Estimates for ideal, clean interfaces

P4/nmm ZrSiSe(001) on Pnma ZrPtGe(101) was studied in ML-estimated r2SCAN+rVV10, where its W_sep equals 1.13 J m⁻². a Ba3MgNb2O9(01-11)/TlCl(110) junction was studied in ML-estimated r2SCAN+rVV10, where its W_sep equals 0.68 J m⁻². Within ML-estimated r2SCAN+rVV10, C2/m Gd3BiO3(100) on P4/nmm NdOCl(001) is found to have a W_sep of 0.73 J m⁻². Within ML-estimated r2SCAN+rVV10, a TaRu(111)/FeNi(001) junction is found to have a W_sep of 4.23 J m⁻². Within ML-estimated r2SCAN+rVV10, a TlBiS2(0001)/CuInSe2(110) junction is found to have a W_sep of 0.23 J m⁻². Within ML-estimated r2SCAN+rVV10, a tetragonal YSi2(001)/YN(100) junction (remark: this method failed a lab check: work of separation) is found to have a W_sep of 1.5 J m⁻². Within ML-estimated r2SCAN+rVV10, a NiMnSb(110)/SnS(100) junction (remark: this method failed a lab check: work of separation) is found to have a W_sep of 0.9 J m⁻². an Ag2F(01-11)/Na2S(110) junction was studied in ML-estimated r2SCAN+rVV10 (remark: this method failed a lab check: work of separation), where its W_sep equals 1.23 J m⁻². P63mc CdS(0001)A on Pnma SrCaSi(001) was studied in ML-estimated r2SCAN+rVV10, where its W_sep equals 1.43 J m⁻². Within ML-estimated r2SCAN+rVV10, a ZrGe(110)/SrZnF4(001) junction (remark: this method failed a lab check: work of separation) is found to have a W_sep of 1.03 J m⁻². Within ML-estimated r2SCAN+rVV10, a LaCuO3(11-20)/Ag(110) junction is found to have a W_sep of 1.54 J m⁻². a ZrH2(101)/SrSn(010) junction was studied in ML-estimated r2SCAN+rVV10, where its W_sep equals 0.87 J m⁻².